A machine-learned model estimated all of the following values to approximate the stated functional; they are not calculations or measurements. Some random noise has been added.

The ML-predicted r2SCAN+rVV10 interfacial work of separation (both surfaces relaxed, impurity retained by the one that binds it more strongly) for a layer of In(101) on a substrate of rock salt-type NaF(001) with 13.1 Si atoms per square nanometre sandwiched between them (remark: this method failed a lab check: a work of adhesion's change between two substrates) is about 0.38 J/m2.
For a system consisting of an overlayer of Ni(111) on tetragonal zirconia-type ZrO2(001) with 3.9e14 Al atoms per square centimetre at the buried interface (remark: this method failed a lab check: a work of adhesion's change between two substrates), the ML-predicted r2SCAN+rVV10 relaxed interfacial work of separation is about 1.45 J/m2.
Question: For CaF2(111) (fluorite structure) covered first with 6.7 atoms of Cr per square nanometre and then with Os(0001) (remark: not checked against measurements), what is the relaxed separation work (lower of the values for leaving the impurity on the film or on the substrate) in ML-predicted r2SCAN? Answer: 0.98 J/m².
Within ML-predicted r2SCAN, the work of separation after relaxation for Ag(111) bonded to B-type pentoxide-type Nb2O5(111) with an amount of N equivalent to 1/4 ML in between (remark: not checked against measurements) comes to 0.65 J/m2.
The value we adopt for the ML-predicted r2SCAN+rVV10 relaxed film-substrate work of separation of CuAu(101) bonded to tugarinovite-type MoO2(-101) with 4.6 F atoms per square nanometre in between (remark: this method has passed no lab check, and failed one on pairs that react) is 1.4 J/m2.
ML-predicted r2SCAN relaxed interfacial work of separation for W(110) bonded to Fe2P-type Pd2Si(10-11) with 4.7 atoms of B per square nanometre in between (remark: not checked against measurements): about 2.76 J/m².
Q: What is the ML-predicted r2SCAN+rVV10 work of adhesion (energy per area to part the interface into relaxed surfaces, leaving the impurity where the energy is lower) for Ag(001) on cubic perovskite-type SrMoO3(110) with H impurities at 3.8e14 cm⁻² trapped beneath the film (remark: this method has passed no lab check, and failed one on pairs that react)? A: about 0.9 J/m2.
Turning to an interface holding 9.2 atoms/nm² of F between Au(111) and FeSi-type RhSi(001) (remark: this method has passed no lab check, and failed one on pairs that react), the ML-predicted r2SCAN+rVV10 relaxed work of separation (cost per unit area of detaching the film, with the impurity on the more favourable face) amounts to 0.3 J/m2.
Within ML-predicted r2SCAN, the relaxed work of separation for the Pt(111)-on-rhenium trioxide-type ReO3(110) interface carrying B at a coverage of 0.71 ML (remark: not checked against measurements) comes to 1.15 J/m².
Modelling Sb(0001) on Mo-ended A15-type Mo3Si(001) with 7.4e14 B atoms per square centimetre trapped beneath the film (remark: not checked against measurements) with ML-predicted r2SCAN, one finds that the relaxed separation energy per unit area is 1.4 J/m².
According to ML-predicted r2SCAN, the work of separation for CuAu(101) on Si-ended X1 oxyorthosilicate-type La2SiO5(010) with O at an areal density of 8.1 nm^-2 between them (remark: not checked against measurements) equals about 0.8 J/m².
